Surrogate-model predictions

At the surrogate hybrid DFT (HSE06) level, a fluorine dopant on a phosphorus site next to the vanadium interstitial in zincblende InP (space group #216) shows a binding energy (positive if they attract) (F_P(0) + vanadium_i(0) → F_P–vanadium_i(0)) of 1.21 eV.
At the ML-predicted hybrid DFT (HSE06) level, the iron interstitial next to the nitrogen interstitial in monoclinic HfO$_{2}$ shows a binding energy (positive if they attract) (Fe_i(+3) + N_i(+2) → Fe_i–N_i(+5)) of -0.99 eV.
According to ML-estimated hybrid DFT (HSE06), a carbon dopant on an oxygen site next to a titanium dopant on a zirconium site in ordered Hf$_{0.5}$Zr$_{0.5}$O$_{2}$ (space group #7) (ordered alloy) has a binding energy (positive if they attract) (C_O(+2) + Ti_Zr(0) → C_O–Ti_Zr(+2)) of 1.62 eV.
According to ML-hybrid DFT (HSE06), a lithium dopant on a zinc site next to a zinc-site vacancy in zincblende ZnS (space group #216) has a binding energy (positive if they attract) (Fermi level at the valence band's top) of 0.66 eV.